Learned estimates of DFT results for possibly hypothetical materials (not calculations)

We ran ML-HSE06 on Cs$_{4}$Rb$_{2}$O (cesium rubidium oxide) (space group Imma, no. 74) and found that its estimated energy gap is 0.00 eV.
We ran ML-HSE06 on Ag$_{2}$Nb$_{4}$P$_{2}$S$_{25}$Te$_{2}$ (space group Imm2, no. 44) and found that its estimated energy gap is 1.95 eV.
When Ti24Nb2O53 (space group C2) is calculated with ML-HSE06, the estimated energy gap is 3.58 eV.
We ran ML-HSE06 on Fr$_{2}$MoI$_{6}$ (francium molybdenum iodide) (space group Ibca, no. 73) and found that its estimated energy gap is 0.67 eV.
We ran ML-HSE06 on C$_{9}$H$_{11}$ClAu$_{2}$O$_{10}$ (space group Cmcm, no. 63) and found that its estimated energy gap is 3.72 eV.
We ran ML-HSE06 on AgPb$_{2}$Ta$_{3}$O$_{10}$ (silver lead tantalum oxide) (space group I4$_{1}$/amd, no. 141) and found that its estimated energy gap is 3.07 eV.
When Ca$_{4}$O$_{3}$ (calcium oxide) (space group Pm$\bar{3}$m, no. 221) is calculated with ML-HSE06, the estimated energy gap is 0.00 eV.
We ran ML-HSE06 on ScMoO4 (space group P21/c) and found that its estimated energy gap is 1.34 eV.
We ran ML-HSE06 on Pd$_{4}$H$_{3}$ (palladium hydride) (space group R$\bar{3}$m, no. 166) and found that its estimated energy gap is 0.00 eV.
We ran ML-DD-r2SCANH with spin-orbit coupling on Ge$_{2}$O$_{14}$PbTi$_{4}$ (space group Pnna, no. 52) and found that its estimated energy gap is 3.57 eV.
We ran ML-HSE06+D3 on Se$_{4}$SiW (space group Pca2$_{1}$, no. 29) and found that its estimated energy gap is 1.63 eV.
We ran ML-HSE06 on Ba$_{4}$GaTaO$_{8}$ (barium gallium tantalum oxide) (space group Cmmm, no. 65) and found that its estimated energy gap is 4.82 eV.
We ran ML-HSE06 on Ag$_{2}$SnBr$_{4}$ (silver tin bromide) (space group I4$_{1}$, no. 80) and found that its estimated energy gap is 2.86 eV.
When CsP$_{2}$ScSe$_{7}$ (space group C2, no. 5) is calculated with an ML model of an optimally tuned hybrid with spin-orbit coupling, the estimated energy gap is 2.75 eV.
We ran ML-HSE06 on AgCu$_{3}$Hf$_{2}$S$_{8}$Tl (space group I$\bar{4}$2m, no. 121) and found that its estimated energy gap is 0.00 eV.
We ran ML-HSE06 on SnAg$_{9}$ intermetallic (space group P$\bar{1}$, no. 2) and found that its estimated energy gap is 0.00 eV.
When Hf$_{2}$Be$_{3}$FeBi$_{2}$ intermetallic (space group P4$_{2}$/mmc, no. 131) is calculated with ML-HSE06, the estimated energy gap is 0.00 eV.
When Cu$_{4}$O$_{8}$Si$_{5}$ (space group I$\bar{4}$m2, no. 119) is calculated with ML-HSE06, the estimated energy gap is 2.02 eV.
We ran ML-HSE06 on MgAl$_{2}$SnSb$_{4}$ (magnesium aluminum tin antimonide) (space group P222$_{1}$, no. 17) and found that its estimated energy gap is 1.03 eV.
We ran ML-HSE06 on GeRb$_{4}$S$_{4}$ (space group P$\bar{4}$3n, no. 218) and found that its estimated energy gap is 3.76 eV.
We ran ML-HSE06 on GaTi$_{5}$S$_{8}$ (gallium titanium sulfide) (space group C2/m, no. 12) and found that its estimated energy gap is 0.09 eV.
We ran ML-DD-r2SCANH with spin-orbit coupling on MgZn2In2As2Se2S (space group Imm2) and found that its estimated energy gap is 1.53 eV.
When BaAcScZrO6 (space group P1) is calculated with ML-HSE06, the estimated energy gap is 5.46 eV.
When Rb2Sr3AlBi2P3 (space group P-1) is calculated with ML-HSE06, the estimated energy gap is 0.91 eV.